A fitted model's guesses for possibly hypothetical materials.

ML-r²SCAN run on cubic SnCa₂ [No. 225] finished: predicted least direct gap with spin-orbit coupling = 0.80 eV
ML-r²SCAN+rVV10 run on orthorhombic ZnSr₂AsP [No. 36] finished: predicted least direct gap with spin-orbit coupling = 0.87 eV